- trigonal Ti5WZn4(0001) slab (space group No. 152): ML-r2SCAN WF 3.91 eV
- hexagonal LaBi3Pt2(10-12) slab (space group No. 191): ML-r2SCAN WF 3.88 eV
- rhombohedral Mg3Zr2(11-23) slab (space group No. 166): ML-r2SCAN WF 3.72 eV
- tetragonal SmYNi2Sn6(211) slab (space group No. 139): ML-r2SCAN WF 4.02 eV
- rhombohedral YHfNb2(10-17) slab (space group No. 166): ML-r2SCAN WF 3.22 eV
- monoclinic Y5CuS4(310) slab (space group No. 12): ML-r2SCAN WF 2.77 eV
- tetragonal Y3ZrPt12(113) slab (space group No. 123): ML-r2SCAN WF 4.41 eV
- tetragonal Sc2N(310) slab (space group No. 136): ML-PBEsol WF 3.10 eV